Estimates only: a machine-learned model predicted what each named method would give, and no value below is a calculation or measurement. Some random noise has been added.

For the pairing energy (positive = bound) for neutral pair from neutral constituents of a nickel–chlorine defect pair (Niᵢ–Cl_S) in zinc-blende SZn, ML-HSE06 hybrid DFT yields 0.89 eV.
[ML-HSE06 hybrid DFT] The binding energy (positive if they attract) (between neutral defects) for the (Ca_{Al} + Ta_{Al}) complex in corundum (Al₂O₃) is 6.6 eV.
When F_{O}-Mo_{i} in rhombohedral perovskite lanthanum aluminate is treated with ML-HSE06 hybrid DFT, the Eb (energy released on pairing) for neutral pair from neutral constituents is about 0.4 eV.
Density functional theory with ML-HSE06 hybrid DFT puts the binding energy for neutral defects (> 0 is attractive) for Mo on Ga's site next to interstitial Ru in zinc-blende GaP (F-43m) at 1.2 eV.
According to ML-HSE06 hybrid DFT, the complex binding energy (neutral defects, isolated defects minus complex) for a Si-for-O substitution complexed with a Cu-for-Be substitution (Si_{O}–Cu_{Be}) in bromellite (beryllium oxide) equals 3.1 eV.
The association energy (neutral pair from neutral constituents, > 0 is attractive) obtained with ML-HSE06 hybrid DFT for the vacancy–Co complex (V_O–Co_i) in C-type scandium sesquioxide is 2.49 eV.
With the ML-HSE06 hybrid DFT functional, the binding energy (positive if they attract) (between neutral defects) for a substitutional Si impurity at the B site next to Ni in an interstitial position in BN (F-43m, No. 216) works out to 1.45 eV.
For the binding energy (positive if they attract) (between neutral defects) for a Si-on-Ga substitution paired with a Te-on-P substitution in GaP, the ML-HSE06 hybrid DFT value is 0.2 eV.
In ML-HSE06 hybrid DFT, the binding energy (positive if they attract) (between neutral defects) associated with a pair made of chromium at an interstitial site and oxygen replacing nitrogen (Cr$_{i}$–O$_{N}$) in hexagonal boron nitride is about 1.2 eV.
Within the ML-HSE06 hybrid DFT approximation, the binding energy (positive if they attract) (between neutral defects) for Pd on Ga's site next to interstitial vanadium in β-Ga2O3 (C2/m) takes the value 2.8 eV.
In the case of the Fe–Mn complex (Fe_i–Mn_Ga) in monoclinic indium gallium zinc oxide (InGaZnO4) (P2/m, atomically ordered alloy), the binding energy (neutral pair from neutral constituents, positive means attraction) from ML-HSE06 hybrid DFT is 0.1 eV.
